1. 1L GaS contacted by Pt(100): ML-r2SCAN+rVV10 with HSE06 band edges (remark: this method failed a lab check) electron barrier 1.1 eV
2. melt-quenched amorphous TiO₂–HfO₂–Al₂O₃ (45.2 mol% TiO₂, 41.8 mol% HfO₂, 13 mol% Al₂O₃): ML-r2SCAN+rVV10 (remark: a learned potential made the glass) Young's modulus 140 GPa
3. TiFeCo₄Bi₂ [I4₁/amd]: ML-r²SCAN bulk modulus 94 GPa
4. CeEr3S6 [P21/m]: ML-r²SCAN mean lattice thermal conductivity with one isotope of each element at 300 K by the Boltzmann equation in r2SCAN 3 W/(m K)
5. Al [Fm-3m], dilute Co solute: ML-r²SCAN heat of solution from its element -0.7 eV
6. CuPd(110) on Y2O3(110) (bixbyite structure): ML-r2SCAN+rVV10 with HSE06 band edges electron barrier 2.8 eV
7. Co₉Ni₁₅Pt₇Rh₅ [P6₃mc]: ML-r²SCAN predicted band gap 0.0 eV
8. RbK₂Ag₃P₂ [R3̄m]: ML-HSEsol static dielectric constant 11
9. Hg0.625Zn0.1875Cd0.1875S0.125Se0.875/InAs0.25P0.75 on GaSb(001): ML-HSE06+SOC (remark: this method failed a lab check) hole barrier from the first layer into the second -0.1 eV
10. TaIr₃–β-Ga₂O₃(001) interface: ML-r²SCAN interface energy 2.2 J/m²
11. ScAg–AlN(0001) interface: ML-r2SCAN with HSE06 band edges (remark: this method failed a lab check) electron barrier 2.9 eV
12. AcSBr [Pnma]: ML-r2SCAN+rVV10 predicted band gap 3.1 eV
13. InAlSb2 [R3m], Al and In on each other's sites, charge: 0: ML-r2SCAN+rVV10 energy to exchange two nearby atoms -0.1 eV
14. CaRuO3 [R-3], N on O's site: an ML model of the study of a defect (r2SCAN+rVV10, against HSE06's band edges) (remark: further charges may be stable) defect's formation energy in mid-gap, under the growth that favours it 2.4 eV
15. melt-quenched amorphous TeO₂–Nb₂O₅–Ta₂O₅ (80.2 mol% TeO₂, 16.2 mol% Nb₂O₅, 3.6 mol% Ta₂O₅): ML-r2SCAN+rVV10 (remark: a learned potential made the glass) formation energy -1.7 eV/atom
16. Hf₆Ta₉In₄N₁₀ (100) surface [I4mm]: ML-r²SCAN surface energy 1.7 J/m2
17. Zr₄Sc₈TlN₁₂ (101) surface [P4̄2m]: ML-r²SCAN adsorption energy of O by r2SCAN -1.0 eV
18. Li8Y3SiPd4 [F-43m]: ML-r²SCAN formation energy -0.5 eV/atom
19. O in Pt at 850 K: ML-r²SCAN free energy of segregation to grain boundaries -0.5 eV
20. alpha-metaboric acid (H₃B₃O₆): ML-r2SCAN+rVV10, quasi-harmonic to first order mean linear thermal expansion at 300 K by r2SCAN 21 10⁻⁶/K
21. NaAlV₃O₈ [R3̄m]: ML-r2SCAN+U hole mass 6 m_e
22. BaSr₂V₂O₈ (101̄1) surface [R3̄m], from the bulk band edges: ML-HSE ionization energy 5.9 eV
23. 1L SnS contacted by TiTe₂: ML-r2SCAN+rVV10 unrelaxed work of separation 0.3 J/m²
24. amorphous As16Si23Se61: an ML model of a learned potential density 3.4 g/cm³